A fitted model's guesses.

ML-r2SCAN+U gives rhombohedral MnFe3Sn2(PO4)6 (space group No. 146) (remark: without LO-TO splitting) a highest-frequency Γ mode without LO–TO splitting of 1222 cm⁻¹. ML-r2SCAN+U gives orthorhombic rubidium iron tetrafluoride (space group No. 57) (remark: without LO-TO splitting) a highest-frequency Γ mode without LO–TO splitting of 590 cm⁻¹. ML-r2SCAN+rVV10 gives monoclinic CrH13C11S4N7 (space group No. 12) (remark: without LO-TO splitting) a highest-frequency Γ mode without LO–TO splitting of 3416 cm⁻¹. ML-r²SCAN predicts that cubic Al13Te2OsPb2O30 (space group No. 225) (remark: without LO-TO splitting) has a highest-frequency Γ mode without LO–TO splitting of 853 cm⁻¹.